Surrogate-model predictions

[ML-estimated r2SCAN+rVV10] Fd-3m NdPt2(110) on R-3c LaCuO3(11-20): interfacial work of separation = 4.3 J/m²
[ML-estimated r2SCAN+rVV10] film of cubic ScPd3 (111) on rhombohedral NaNO3 (0001) (remark: this method failed a lab check: work of separation): interfacial work of separation = 0.6 J/m²
[ML-estimated r2SCAN+rVV10] film of cubic TaN (100) on orthorhombic SrSi6N8 (100) (remark: this method failed a lab check: work of separation): interfacial work of separation = 2.4 J/m²
[ML-estimated r2SCAN+rVV10] film of cubic Nb3Sn (110) on rhombohedral GaF3 (01-12) (remark: this method failed a lab check: work of separation): interfacial work of separation = 1.9 J/m²
[ML-estimated r2SCAN+rVV10] film of cubic ScSb (100) on rhombohedral GaGeTe (0001) (remark: this method failed a lab check: work of separation): interfacial work of separation = 0.2 J/m²
[ML-estimated r2SCAN+rVV10] film of cubic LiGa (110) on cubic LaNi2 (110): interfacial work of separation = 2.2 J/m²
[ML-estimated r2SCAN+rVV10] film of cubic LaMg (100) on tetragonal BaHBr (001) (remark: this method failed a lab check: work of separation): interfacial work of separation = 0.4 J/m²
[ML-estimated r2SCAN+rVV10] film of Sb (0001) on Sn-terminated Zr2SnC (0001) (remark: this method has passed no lab check, and failed one on pairs that react): interfacial work of separation = 0.8 J/m²
[ML-estimated r2SCAN+rVV10] film of hexagonal LaSeF (0001) on tetragonal Ba2PbO4 (112): interfacial work of separation = 1.7 J/m²
[ML-estimated r2SCAN+rVV10] film of orthorhombic Ti6Ge5 (110) on cubic TiIr3 (111): interfacial work of separation = 4.9 J/m²
[ML-estimated r2SCAN+rVV10] film of tetragonal Cu2ZnSnSe4 (001) on monoclinic NdB3O6 (10-1): interfacial work of separation = 0.5 J/m²
[ML-estimated r2SCAN+rVV10] CuAu(101) on TaB(101) (CrB structure) (remark: this method has passed no lab check, and failed one on pairs that react): interfacial work of separation = 3.2 J/m²
[ML-estimated r2SCAN+rVV10] film of hexagonal Ti5Si3 (0001) on hexagonal Pt2Ge (10-10): interfacial work of separation = 4.4 J/m²
[ML-estimated r2SCAN+rVV10] film of cubic SrZrO3 (110) on tetragonal BaSrTi2O6 (100) [perovskite (110)]: interfacial work of separation = 2.9 J/m²
[ML-estimated r2SCAN+rVV10] film of hexagonal WC (11-20) on cubic LuMg (110): interfacial work of separation = 4.1 J/m²
[ML-estimated r2SCAN+rVV10] film of orthorhombic Pd3S (001) on cubic TaN (100): interfacial work of separation = 2.3 J/m²
[ML-estimated r2SCAN+rVV10] film of hexagonal Nb3S4 (10-10) on hexagonal AuSn (10-10): interfacial work of separation = 1.4 J/m²
[ML-estimated r2SCAN+rVV10] film of monoclinic MgWO4 (010) on monoclinic BiO2 (11-1): interfacial work of separation = 0.5 J/m²
[ML-estimated r2SCAN+rVV10] film of hexagonal Tm (0001) on cubic PdSb2 (110): interfacial work of separation = 3.1 J/m²
[ML-estimated r2SCAN+rVV10] film of hexagonal NbSi2 (10-10) on orthorhombic HfGeTe4 (010) (remark: this method failed a lab check: work of separation): interfacial work of separation = 1.1 J/m²
[ML-estimated r2SCAN+rVV10] film of Ag (111) on Mo-terminated Mo3Si (110) (remark: this method has passed no lab check, and failed one on pairs that react): interfacial work of separation = 2.7 J/m²
[ML-estimated r2SCAN+rVV10] Au(001) on SiO2(0001) (quartz structure) (remark: this method failed a lab check: a work of adhesion's change between two substrates): interfacial work of separation = 0.4 J/m²
[ML-estimated r2SCAN+rVV10] P63/mmc Tb(0001) on P63/mmc Ti2AlN(0001): interfacial work of separation = 3.1 J/m²
[ML-estimated r2SCAN+rVV10] Pt(111) on NiSi(210) (MnP structure) (remark: this method has passed no lab check, and failed one on pairs that react): interfacial work of separation = 4 J/m²
[ML-estimated r2SCAN+rVV10] film of tetragonal NbRu (111) on orthorhombic KAuO2 (010) (remark: this method failed a lab check: work of separation): interfacial work of separation = 1.3 J/m²
[ML-estimated r2SCAN+rVV10] film of cubic CoCr2O4 (100) on tetragonal ThOSe (001): interfacial work of separation = 1.8 J/m²
[ML-estimated r2SCAN+rVV10] film of orthorhombic TaIrTe4 (001) on orthorhombic Cd2GeAs4 (100) (remark: this method failed a lab check: work of separation): interfacial work of separation = 0.5 J/m²
[ML-estimated r2SCAN+rVV10] film of cubic NdZn (110) on orthorhombic Na2PtO2 (010) (remark: this method failed a lab check: work of separation): interfacial work of separation = 1.5 J/m²
[ML-estimated r2SCAN+rVV10] P-3m1 Ta2C(01-11) on I222 Ag2BaSnSe4(010) (remark: this method failed a lab check: work of separation): interfacial work of separation = 2.1 J/m²
[ML-estimated r2SCAN+rVV10] F-43m SiGe(110) on P63/mmc LaSeF(10-10): interfacial work of separation = 0.7 J/m²
[ML-estimated r2SCAN+rVV10] film of hexagonal BaAg5 (0001) on tetragonal AuBr (001) (remark: this method failed a lab check: work of separation): interfacial work of separation = 1.4 J/m²
[ML-estimated r2SCAN+rVV10] Pm-3m MgPd(111) on Pm-3m VRh3(110): interfacial work of separation = 3.8 J/m²